# Estimates from a network trained on simulations for known or invented materials (not first-principles results)

[ML-DFT-r2SCAN] Ca4Zn3IrAu8F4 (space group Fmmm): plasmonic FOM (−Re ε/Im ε) at 633 nm = 0.21
[ML-r²SCAN with spin–orbit coupling] C₂₀H₁₆N₂ (space group P2₁, monoclinic): spin-orbit-induced spin splitting in the conduction band = 0.0 meV
[ML-r²SCAN+U and HSE06] FeGa2(PO4)3 (space group C2): band center of the strongest IR absorption = 1040 1/cm
[ML-r²SCAN+rVV10 shifted to the HSE06 gap] KNdGeS₄ (space group P2₁, monoclinic): refractive index at a wavelength of 589 nm = 2.31